Y6Ir5Zn [Cmmm] / ML-r2SCAN meta-GGA / ħω_p: 3.87 eV
Al₄Mo₃Sn [Pmn2₁] / ML-r2SCAN meta-GGA / ħω_p: 1.95 eV
Zn₆Au₄Ba [P6̄m2] / ML-r2SCAN meta-GGA / ħω_p: 5.21 eV
Rh₂TiAl [P4/mmm] / ML-r2SCAN meta-GGA / ħω_p: 4.27 eV